Cmc21 Cs2S3(010) on Pnma YCrO3(001); ML-r2SCAN+rVV10 with HSE06 band edges; valence offset (film less substrate) 0.47 eV
Ba2SrAg3 in P4/mmm; ML-hybrid DFT (HSE06); estimated band gap 0.00 eV
Ac2Cd15Te15H8Ir3(2-10) surface in P-1; ML-DFT (r2SCAN); ionization energy 4.67 eV
Gd3Sn4 in Cmcm; ML-r2SCAN+rVV10; estimated band gap 0.00 eV
V3Sb2P3O20 in P4/n; ML-DFT (r2SCAN); electronic permittivity 4.11
Co5Ti intermetallic in C2/m, (310) face; ML-DFT (r2SCAN); surface energy 2.45 J/m2
C13H9ClO4 in P21, evaluated at temperature T = 300 K; ML-DFT (r2SCAN); isotopically pure lattice thermal conductivity 1.33 W/(m K)
cubic TiC(100) on top of orthorhombic CoAsS(010); ML-r2SCAN+rVV10 with HSE06 band edges (remark: this method failed a lab check); electron barrier 0.58 eV
crystalline HfTaN2 on a SiO2 substrate; ML-DFT (r2SCAN) (remark: a learned potential made the glass); unrelaxed work of separation 0.62 J/m²
amorphous In76Ga14Zn10 oxide; ML-DFT (r2SCAN) (remark: a learned potential made the glass); static dielectric constant 15.4
P6/mmm TaB2(10-11) on P21/c As2S3(010); ML-r2SCAN+rVV10 (remark: this method failed a lab check); work of separation 0.80 J/m²
LuTl in P4/mmm; ML-DFT (r2SCAN); estimated band gap 0.00 eV